Machine-learning estimates for real and hypothetical materials:

Crystal & Symmetry & Theory & Reflectance (633 nm) [%] \\
\hline
tetragonal Co$_{14}$Zn$_{2}$Y$_{7}$Ca$_{8}$Ba$_{7}$P$_{15}$ & P4/mmm & ML-DFT (r2SCAN) & 43.2 \\
La2Ir3GaSc4 & P-4m2 & ML-DFT (r2SCAN) & 47.4 \\